* TlSc2F7 (Cmmm): ML-r2SCAN shifted to the HSE06 gap onset of direct absorption at 1 per μm 6.71 eV
* Li2Ag2IrPtBr6F6 (P1): ML-r2SCAN shifted to the HSE06 gap onset of direct absorption at 1 per μm 1.29 eV
* Cs2Rb3MgTlSn4Br16 (P21): ML-r2SCAN+rVV10 shifted to the HSE06 gap onset of direct absorption at 1 per μm 2.55 eV
* KTbO2 (R-3m): ML-r2SCAN shifted to the HSE06 gap onset of direct absorption at 1 per μm 5.71 eV